Properties predicted by machine learning for materials that may not exist

With ML-GGA-PBEsol, we obtain for Fr2 Rb2 Te1 (#166) a B_0 of 8.0 GPa.